Rough figures, taken from calculations and perturbed at random

β-Ga2O3, +3 state of substitutional Cl on the O sublattice diffusing with a O vacancy
functional: approximate r2SCAN
remark: The guest and the vacancy have formal charges of one sign, so they may repel, and be kept together only by the definition
energy barrier for diffusion (excluding formation) (along [0 1 0]): 2.1 eV

MoS2, interstitial Si in the 0 charge state, bulk 2H
functional: approximate r2SCAN
hopping barrier for long-range diffusion (within the (0 0 1) plane): 1.11 eV